These calculated values have been blurred a little, so none is exact

approximate r2SCAN predicts that diffusion of the Ga_C-V_C complex in diamond-cubic carbon (doubly negative, unpaired electrons: 1) (remark: r2SCAN's barrier changed by -0.39 eV from the smaller supercell to the larger, so it may not be converged in the cell's size) has a migration barrier in all three dimensions of 8.09 eV.
approximate r2SCAN predicts that migration of the Mo interstitial in 3C-silicon carbide (net charge 0) has a migration barrier in all three dimensions of 2.25 eV.
approximate r2SCAN gives diffusion of the Co_Rh-V_Rh complex in fcc rhodium a migration barrier in all three dimensions of 1.44 eV.
approximate r2SCAN predicts that P migration by the interstitial mechanism in Ga2O3 [C2/m] (β-phase, charge +3) has an Em along [0 1 0] of 2.26 eV.
approximate r2SCAN predicts that Fe migration by the interstitial mechanism in GaSb [F-43m] (zinc-blende, charge +1, unpaired electrons: 3) (remark: The search reached its limit of time before it had tried every likely hop, so a lower path is likelier than usual; The lowest form's or the saddle's largest moves, in the smaller cell and then in HSE06, add up to over 0.8 Å, so HSE06's value is less sure) has a migration barrier in all three dimensions of 0.07 eV.
approximate HSE06 predicts that migration of the C interstitial in diamond-cubic germanium (net charge 0, unpaired electrons: 2) has a migration barrier in all three dimensions of 0.63 eV.
approximate r2SCAN predicts that vanadium migration by the vacancy mechanism in Ti [P63/mmc] (hcp, on Ti's site, paired with a vacancy of Ti) (remark: The search reached its limit of time before it had tried every likely hop, so a lower path is likelier than usual) has a migration barrier in all three dimensions of 0.05 eV.
approximate HSE06 predicts that migration of the Fe interstitial in α-quartz germanium dioxide (doubly positive, unpaired electrons: 4) has an Em along [0 0 1] of 0.42 eV.